These calculated values have been blurred a little, so none is exact.

Modelling Mg_Ge or Mg_Si at the Si0.5Ge0.5/Ge(001) heterointerface (1.55×10¹⁴ cm⁻²) (remark: the alloy is an ordered stand-in) with approximate r²SCAN, one finds that the segregation energy from bulk Si0.5Ge0.5 is -0.43 eV.
The approximate r²SCAN number for the segregation energy from bulk GaAs of Sb in place of As at the interface of Al0.25Ga0.75As on GaAs(001) (1.56×10¹⁴ per cm²) is 0.0 eV.
We report the approximate HSE segregation energy from bulk Si0.25Ge0.75 for the Ge/Si0.25Ge0.75(001) heterojunction with Cl incorporated interstitially at the interface (1.59×10¹⁴ cm⁻²) (remark: another sort of site lies lower; the alloy is an ordered stand-in) as about -0.02 eV.
For In substituting for Ge or Si at the Ge/Si(001) heterointerface (1.69×10¹⁴ cm⁻²), the approximate HSE segregation energy relative to bulk silicon is -0.63 eV.
Estimated segregation energy from bulk In0.5Al0.5As for As- or P-site C at the In0.5Al0.5As-on-InP(001) interface (1.43×10¹⁴ cm⁻²) (approximate HSE): 0.2 eV.
For Sn substituting for Ge or Si at the Si/Si0.75Ge0.25(001) interface (1.66×10¹⁴ cm⁻²) (remark: the alloy is an ordered stand-in), approximate r²SCAN gives the segregation energy relative to bulk silicon as -0.02 eV.
[approximate r²SCAN] The segregation energy from bulk GaAs for Al- or Ga-site In at the Al0.5Ga0.5As-on-GaAs(001) interface (1.56×10¹⁴ cm⁻²) is -0.06 eV.
Turning to a substitutional Mg impurity (Ge or Si site) at the Si0.75Ge0.25-on-Si(110) interface (1.19×10¹⁴ cm⁻²) (remark: another sort of site lies lower; the alloy is an ordered stand-in), the approximate r²SCAN segregation energy relative to bulk silicon amounts to about -0.18 eV.
Next is Sn substituting for Ge or Si at the Ge/Si(001) heterointerface (0.84×10¹⁴ cm⁻²), where approximate r²SCAN puts the segregation energy relative to bulk germanium at -0.05 eV.
In the approximate r²SCAN description of Al0.25Ga0.75As on (001) GaAs with S substitution for As at the interface (0.78×10¹⁴ cm⁻²), the segregation energy from bulk Al0.25Ga0.75As is about -0.03 eV.
Within approximate r²SCAN, the segregation energy from bulk GaAs for Al0.25Ga0.75As on (001) GaAs with O substitution for As at the interface (1.56×10¹⁴ cm⁻²) comes to about -0.46 eV.
Using approximate r²SCAN, we find that the segregation energy from bulk AlN for F as an interstitial at the interface of AlN on GaN(0001) (2.85×10¹⁴ per cm²) is -0.2 eV.
Next is an interfacial Zn impurity occupying the Al, Ga or In site in the In0.5Al0.5P-on-In0.5Ga0.5P(001) heterostructure (1.55×10¹⁴ cm⁻²), where approximate r²SCAN puts the segregation energy from bulk In0.5Al0.5P at about -0.11 eV.
Our approximate r²SCAN estimate of the segregation energy from bulk GaN for Ga- or In-site Sn at the In0.25Ga0.75N-on-GaN(0001) interface (2.85×10¹⁴ cm⁻²) is about -0.3 eV.
